At the ML-r²SCAN+rVV10 level, Al-Si-Mg-O glass (cation ratio Al:Si:Mg = 61:21:18) (remark: a learned potential made the glass) shows a density of 2.94 g/cm³.
At the ML-r²SCAN+rVV10 level, the (11-2) surface of Tl6SnBr8 [P-1] shows a surface energy of 0.22 J/m2.
At the ML-r2SCAN level, the (010) surface of Sr3BO2N [Cmcm] shows a surface energy of 0.49 J/m2.
According to ML-r2SCAN, trigonal Ni<sub>5</sub>O<sub>6</sub>Pb<sub>2</sub> [P-31m, trigonal] has a bulk modulus of 91 GPa.
At the ML-PBEsol level, Ta9V3Rh2C6 [Immm] shows a resistivity at 300 K of 40.5 μΩ cm.
According to ML-r²SCAN+U, monoclinic As<sub>2</sub>BaO<sub>8</sub>V [P2<sub>1</sub>/c, monoclinic] has a formation energy of -2.14 eV/atom.
At the ML-r2SCAN level, the (01-1) surface of NiIn2GeO6 [P1] shows a surface energy of 1.31 J/m2.
According to ML-r²SCAN+rVV10, single-layer bismuth selenide/rhodium(111) has a unrelaxed work of separation of 1.67 J/m².
According to ML-r²SCAN with HSE06 band edges, Sc<sub>i</sub> in monoclinic Sc<sub>2</sub>O<sub>3</sub> (scandia) [C2/m, monoclinic] (under the most favorable growth conditions for the defect) (remark: further charges may be stable) has a formation energy with Fermi level in mid gap of -1.37 eV.
At the ML-r²SCAN+rVV10 with HSE06 band edges level, C2/m Gd<sub>3</sub>BiO<sub>3</sub>(100) covered by Fd-3m magnesium aluminate (100) (remark: 4f levels left out) shows a valence offset (film less substrate) of -5.68 eV.
According to an ML model of a learned potential, Si<sub>29.3</sub>Al<sub>5.3</sub>Sc<sub>0.71</sub>O<sub>58.87</sub>N<sub>5.82</sub> glass has a density of 2.37 g/cm³.
At the ML-r2SCAN level, a (01-15)-oriented surface of rhombohedral NOPt<sub>3</sub> [R3m, rhombohedral] shows a surface energy of 1.03 J/m2.